Surrogate-model predictions

Q: What does surrogate HSE06 hybrid DFT give for Al on Ti's site next to Si on Ti's site in anatase TiO2 in I41/amd (remark: shallow levels aren't counted)?
A: The (0/-) level relative to the valence band maximum is 0.87 eV.

Q: What does surrogate HSE06 hybrid DFT give for the Ta(Al)–Sn(Al) center in wurtzite aluminum nitride in P6_3mc (remark: shallow levels aren't counted)?
A: The (3+/2+) level relative to the valence band maximum is 2.94 eV.

Q: What does ML-HSE06 hybrid DFT give for the H(i)–Be(Si) center in 3C-silicon carbide (remark: shallow levels aren't counted)?
A: The (0/-) level relative to the valence band maximum is 0.45 eV.

Task: estimate the ML-estimated HSE06 hybrid DFT result for interstitial Cr next to interstitial Na in monoclinic ZrO2 in P21/c (remark: shallow levels aren't counted).
Answer: (2+/+) level relative to the valence band maximum 3.66 eV

Q: What does surrogate HSE06 hybrid DFT give for the Li(i)–Ag(Si) center in silicon-I (remark: shallow levels aren't counted)?
A: The (-/2-) level relative to the valence band maximum is 1.12 eV.

Task: estimate the surrogate HSE06 hybrid DFT result for a pair made of a vanadium interstitial defect and a missing P atom in zinc-blende indium phosphide (remark: shallow levels aren't counted).
Answer: (2+/+) level relative to the valence band maximum 0.81 eV

Task: estimate the ML-estimated HSE06 hybrid DFT result for the Cl(i)–Na(Si) center in sinoite (disilicon dinitride oxide) (remark: shallow levels aren't counted).
Answer: (2+/+) level relative to the valence band maximum 0.03 eV

Task: estimate the surrogate HSE06 hybrid DFT result for Mg on Ga's site next to Ti on Ga's site in zinc-blende GaAs in F-43m (remark: shallow levels aren't counted).
Answer: (0/-) level relative to the valence band maximum 0.98 eV

Q: What does ML-predicted HSE06 hybrid DFT give for La on Hf's site next to interstitial F in monoclinic HfO2 in P21/c (remark: shallow levels aren't counted)?
A: The (+/0) level relative to the valence band maximum is 0.41 eV.

Q: What does ML-HSE06 hybrid DFT give for the Na(i)–Cu(Zr) center in ordered Hf0.5Zr0.5O2 in Pc (chemically ordered alloy) (remark: shallow levels aren't counted)?
A: The (0/-) level relative to the valence band maximum is 1.58 eV.

Task: estimate the ML-HSE06 hybrid DFT result for the N(O)–Hf(Si) center in zircon-type ZrSiO4 (remark: shallow levels aren't counted).
Answer: (4+/2+) level relative to the valence band maximum 1.12 eV

Task: estimate the ML-predicted HSE06 hybrid DFT result for the Cu(i)–Re(Mg) center in periclase (magnesium oxide) (remark: shallow levels aren't counted).
Answer: (4+/3+) level relative to the valence band maximum 1.74 eV

Q: What does ML-predicted HSE06 hybrid DFT give for the N(i)–Cu(i) center in low quartz (silica) (remark: shallow levels aren't counted)?
A: The (3+/2+) level relative to the valence band maximum is 0.06 eV.

Q: What does ML-predicted HSE06 hybrid DFT give for In on Al's site next to Si on O's site in rhombohedral LaAlO3 in R-3c (remark: shallow levels aren't counted)?
A: The (-/2-) level relative to the valence band maximum is 3.65 eV.

Q: What does ML-estimated HSE06 hybrid DFT give for the Pd(C)–Be(C) center in C (carbon) in Fd-3m (remark: shallow levels aren't counted)?
A: The (+/0) level relative to the valence band maximum is 1.41 eV.

Q: What does ML-HSE06 hybrid DFT give for the Zr(Be)–W(Be) center in wurtzite beryllium oxide (remark: shallow levels aren't counted)?
A: The (0/-) level relative to the valence band maximum is 7.53 eV.